Rough figures, taken from calculations and perturbed at random.

In this work, the conduction offset (film less substrate) for I-42d CdSnP2(110) on R-3c AlF3(10-14) at the approximate r2SCAN+rVV10 with HSE06 band edges level is -2.84 eV.
The entry for Vac_{Ni}-mediated Ru_{Ni} diffusion in fcc Ni records the approximate r²SCAN top of the highest hop in which the guest moves as 1.1 eV.
Property: partition energy (inside In0.25Ga0.75As less inside GaAs); system: P in place of As at the interface of In0.25Ga0.75As on GaAs(001) (1.56×10¹⁴ per cm²); approximate r²SCAN value: about -0.01 eV.
For the binding energy (positive if they attract) (As_Si(+1) + Ge_Si(0) → As_Si–Ge_Si(+1)) for the As_{Si}–Ge_{Si} pair in diamond cubic Si, the approximate HSE value is about 0.39 eV.
With the approximate r²SCAN functional, the segregation energy (from the interior of In0.5Ga0.5As) for substitutional Sc on the Ga or In site at the In0.5Ga0.5As/InP(001) heterointerface (0.72×10¹⁴ per cm²) works out to -0.2 eV.
In this work, the transition level above valence band (+1/-1) for N on O's site next to Sr on La's site in hexagonal La2O3 (P-3m1) (remark: the host may rearrange around N_O–Sr_La(+1)) at the approximate PBE0 level is about 2.88 eV.
The approximate HSE number for the shift of the band offsets (Si less Si0.75Ge0.25) of C in place of Ge or Si at the interface of Si on Si0.75Ge0.25(001) (1.66×10¹⁴ per cm²) (remark: the alloy is an ordered stand-in) is 0.00 eV.
Question: For Zn on Si's site next to interstitial Li in diamond cubic Si (Fd-3m) (remark: at or just beyond a band edge in HSE06), what is the transition level below conduction band (+1/0) in approximate HSE? Answer: about 1.24 eV.
The short answer is that the approximate HSE06 + SOC hole barrier from the first layer into the second for Al0.5625Ga0.4375N/AlN on AlN(0001) (remark: this method failed a lab check: barrier for holes) is 0.29 eV.
Applied to the Nb_{Sn}–Sb_{Sn} pair in rutile SnO2, approximate HSE gives the binding energy (positive if they attract) (Fermi level at the conduction band's bottom) as -0.06 eV.
Result for P migration by the vacancy mechanism in GaN (P63mc, wurtzite, on N's site, paired with a vacancy of N, charge +1), approximate r²SCAN level, migration barrier (in all three dimensions): 4.45 eV.
This section concerns In0.625Al0.375Sb/In0.9375Al0.0625Sb on In0.625Al0.375Sb(001), whose electron barrier from the first layer into the second in approximate HSE06 + SOC is -0.5 eV.
[approximate HSE] The migration barrier (in all three dimensions) for Ca migration by the vacancy mechanism in GaSb (F-43m, zinc-blende, on Ga's site, paired with a vacancy of Ga, charge -4) (remark: The guest and the vacancy have formal charges of one sign, so they may repel, and be kept together only by the definition) is 2.17 eV.
The table lists the approximate PBE0 transition level above valence band (-4/-5) for the La_{Hf}–W_{Hf} pair in ordered Hf0.5Zr0.5O2 (Pc, No. 7, an ordered alloy) (remark: some electrons of La_Hf–W_Hf(-4) may be the host's own; some electrons of La_Hf–W_Hf(-5) may be the host's own; La_Hf–W_Hf(-5) may not be converged) as 5.86 eV.
For a Σ11(113) grain boundary in Cu with O in hole 1 and C for its roomy atom, we find the approximate LDA (VASP, on a learned potential's structure) segregation energy per defect to be about -1.5 eV.
